Machine-learning estimates, not calculations

Crystal & Symmetry & System & Functional & Remark & Result \\
\hline
rhombohedral AlLaO3 & - & diffusion of interstitial platinum, q=+2 & ML-estimated DFT (r2SCAN) & - & migration barrier 2.38 eV \\
HfO2 & Pca21 & B on Hf's site next to Fe on Hf's site & ML-hybrid DFT (HSE06) & - & complex binding energy (isolated defects minus complex) for neutral pair from neutral constituents 0.66 eV \\
zinc-blende InP & F-43m & Zn on In's site next to interstitial vanadium (V, which isn't a vacancy) & ML-hybrid DFT (HSE06) & shallow levels aren't counted & ε(+1/+2) − E_v 0.74 eV \\
low quartz (SiO2) & - & pair made of the lithium interstitial and a beryllium-on-silicon substitution & ML-hybrid DFT (HSE06) & shallow levels aren't counted & ε(0/+1) − E_v 0.83 eV \\
GaN & - & pair made of the fluorine interstitial and a hafnium-on-gallium substitution & ML-estimated hybrid DFT (HSE06) & - & complex binding energy (isolated defects minus complex) for neutral pair from neutral constituents 3.55 eV \\
Si & - & pair made of a substitutional tin impurity and a substitutional gold impurity & estimated hybrid DFT (HSE06) & - & complex binding energy (isolated defects minus complex) for Au_Si (q = -1) + Sn_Si (q = 0) -> (Au_Si–Sn_Si) (q = -1) 0.23 eV \\
rutile SnO2 & - & pair made of a calcium-on-tin substitution and a carbon-on-oxygen substitution & ML-estimated hybrid DFT (HSE06) & shallow levels aren't counted & ε(0/+2) − E_v 2.45 eV \\
sinoite (Si2N2O) & - & pair made of a fluorine-on-nitrogen substitution and a beryllium-on-silicon substitution & surrogate hybrid DFT (HSE06) & shallow levels aren't counted & ε(-2/0) − E_v 4.63 eV \\